compound, space group, system, functional, result
F8 Ni1 Zn3, #166, -, ML-r2SCAN, electronic permittivity by r2SCAN 2.45
PdCuSe2, Pmmm, (001) surface, ML-r2SCAN, surface energy 0.36 J/m²
Ga5 Ge2 Mg4 Pb3 Pd10, #65, -, ML-r2SCAN, bulk modulus 90 GPa
Fe4AuPt, Pmmm, -, ML-r2SCAN, formation energy -0.06 eV per atom
C1 S1, #216, "C_S–S_C double antisite, charge: 0", ML-r2SCAN, energy to exchange two nearby atoms 3.96 eV
Ge1 Ni1 Sr1, #62, -, ML-r2SCAN, phonon-limited resistivity at 300 K 71 μΩ cm
Al1 Ru3, #221, -, ML-r2SCAN, phonon-limited resistivity at 300 K 25.8 μΩ cm
TaO, Fm-3m, (100) surface, an ML model of the study of adsorption in HSE06 (starting from r²SCAN's structures), adsorption energy of OH by HSE06 -1.29 eV